Neural-network predictions for real and hypothetical materials (not simulated directly).

crystalline Ta<sub>3</sub>Mo/ZrO<sub>2</sub> | ML-r²SCAN (remark: a learned potential made the glass) | work of separation with slabs frozen at the interface geometry: 3.52 J/m²